Learned estimates of DFT results

interface of PbTiO₃ with LaInO₃ on SrHfO₃(001) by an ML model of a dielectric-dependent hybrid with spin–orbit coupling (remark: this method failed a lab check) => electron barrier from the first layer into the second 1.63 eV
interface of SrZr₀.₂₅Ti₀.₇₅O₃ with NaNbO₃ on KTaO₃(001) by an ML model of a dielectric-dependent hybrid with spin–orbit coupling (remark: this method failed a lab check) => electron barrier from the first layer into the second -0.46 eV
interface of NaTa₀.₂₅Sb₀.₇₅O₃ with SrSnO₃ on NdGaO₃(001) by an ML model of a dielectric-dependent hybrid with spin–orbit coupling (remark: this method failed a lab check) => electron barrier from the first layer into the second 0.35 eV
interface of β-Al₁.₂₅Ga₀.₇₅O₃ with β-Al₀.₇₅Ga₁.₂₅O₃ on β-Al₁.₅In₀.₅O₃(−201) by an ML model of a dielectric-dependent hybrid with spin–orbit coupling (remark: this method failed a lab check) => electron barrier from the first layer into the second -0.45 eV
interface of β-Al₀.₇₅In₀.₅Ga₀.₇₅O₃ with β-AlIn₀.₂₅Ga₀.₇₅O₃ on β-Ga₂O₃(010) by an ML model of a dielectric-dependent hybrid with spin–orbit coupling (remark: this method failed a lab check) => electron barrier from the first layer into the second 0.67 eV
CaSnO3/Ba0.5Pb0.5SnO3 on Ba0.5Sr0.5TiO3(001) by an ML model of a dielectric-dependent hybrid with spin–orbit coupling (remark: this method failed a lab check) => electron barrier from the first layer into the second -0.92 eV
SrSnO3/K0.5Na0.5Ta0.75Nb0.25O3 on SrTiO3(001) by an ML model of a dielectric-dependent hybrid with spin–orbit coupling (remark: this method failed a lab check) => electron barrier from the first layer into the second -0.57 eV
interface of KNbO₃ with CaZrO₃ on GdScO₃(001) by an ML model of a dielectric-dependent hybrid with spin–orbit coupling (remark: this method failed a lab check) => electron barrier from the first layer into the second 2.85 eV
interface of β-Al₀.₅Ga₁.₅O₃ with β-Al₀.₅In₀.₅GaO₃ on β-Ga₂O₃(−201) by an ML model of a dielectric-dependent hybrid with spin–orbit coupling (remark: this method failed a lab check) => electron barrier from the first layer into the second -0.24 eV
CaSnO3/Ba0.5Pb0.5TiO3 on SrTiO3(001) by an ML model of a dielectric-dependent hybrid with spin–orbit coupling (remark: this method failed a lab check) => electron barrier from the first layer into the second -0.91 eV
interface of La₀.₅Y₀.₅ScO₃ with SrZr₀.₂₅Ti₀.₇₅O₃ on YInO₃(001) by an ML model of a dielectric-dependent hybrid with spin–orbit coupling (remark: this method failed a lab check) => electron barrier from the first layer into the second -2.51 eV
interface of BaHf₀.₅Ti₀.₅O₃ with BaSnO₃ on PbTiO₃(001) by an ML model of a dielectric-dependent hybrid with spin–orbit coupling (remark: this method failed a lab check) => electron barrier from the first layer into the second -1.23 eV